Machine-learning estimates, not calculations

formula  theory  interfacial work of separation [J/m²]
orthorhombic Ti6Ge5(010) deposited on B2 HoMg(100)  surrogate r2SCAN+rVV10  2.68